Surrogate-model predictions

{"formula": "Pm-3n V3Ge(100) on Pm-3m TmAu(100)", "xc": "ML-estimated r2SCAN+rVV10", "work of separation [J/m²]": 3.1}